{"compound": "SrMnAs2O7", "space_group": "P-1", "method": "ML-r²SCAN shifted to the HSE06 gap", "direct optical absorption coefficient α at λ = 589 nm [per μm]": 0}
{"compound": "Ca2WO5", "space_group": "Pnma", "method": "ML-r²SCAN shifted to the HSE06 gap", "direct optical absorption coefficient α at λ = 589 nm [per μm]": 0}
{"compound": "RbUVO6", "space_group": "P21/c", "method": "ML-r²SCAN shifted to the HSE06 gap", "direct optical absorption coefficient α at λ = 589 nm [per μm]": 0}
{"compound": "Se3Pt2O7", "space_group": "R-3c", "method": "ML-r²SCAN shifted to the HSE06 gap", "direct optical absorption coefficient α at λ = 589 nm [per μm]": 0}
{"compound": "ordered Sr1.75Ca0.25NbGaO6", "space_group": "P2_1/c", "method": "ML-r²SCAN shifted to the HSE06 gap", "direct optical absorption coefficient α at λ = 589 nm [per μm]": 0}
{"compound": "RbLi3TiS4", "space_group": "P-43m", "method": "ML-r²SCAN shifted to the HSE06 gap", "direct optical absorption coefficient α at λ = 589 nm [per μm]": 0}
{"compound": "TbAgTe2", "space_group": "I4_1md", "method": "ML-r²SCAN shifted to the HSE06 gap", "direct optical absorption coefficient α at λ = 589 nm [per μm]": 4}
{"compound": "TlYCu2F8", "space_group": "I422", "method": "ML-r²SCAN shifted to the HSE06 gap", "direct optical absorption coefficient α at λ = 589 nm [per μm]": 0}
{"compound": "CsIF2", "space_group": "R-3m", "method": "ML-r²SCAN shifted to the HSE06 gap", "direct optical absorption coefficient α at λ = 589 nm [per μm]": 0}
{"compound": "Sr2CeNd2MnO9", "space_group": "P-1", "method": "ML-r²SCAN+U shifted to the HSE06 gap", "direct optical absorption coefficient α at λ = 589 nm [per μm]": 0}
{"compound": "Ce8Gd2O19", "space_group": "P-4m2", "method": "ML-r²SCAN+U shifted to the HSE06 gap", "direct optical absorption coefficient α at λ = 589 nm [per μm]": 0}
{"compound": "Rb2ZrAs2S6", "space_group": "P-3", "method": "ML-r²SCAN+rVV10 shifted to the HSE06 gap", "direct optical absorption coefficient α at λ = 589 nm [per μm]": 0}
{"compound": "C12H12N10O10Te2Zn", "space_group": "P-1", "method": "ML-r²SCAN+rVV10 shifted to the HSE06 gap", "direct optical absorption coefficient α at λ = 589 nm [per μm]": 0}
{"compound": "La2ZnCoO6", "space_group": "C2/m", "method": "ML-r²SCAN+U shifted to the HSE06 gap", "direct optical absorption coefficient α at λ = 589 nm [per μm]": 0}
{"compound": "CsHPO3F", "space_group": "P-1", "method": "ML-r²SCAN shifted to the HSE06 gap", "direct optical absorption coefficient α at λ = 589 nm [per μm]": 0}
{"compound": "Ge15H12V4O4S", "space_group": "P-1", "method": "ML-r²SCAN+rVV10 shifted to the HSE06 gap", "direct optical absorption coefficient α at λ = 589 nm [per μm]": 7}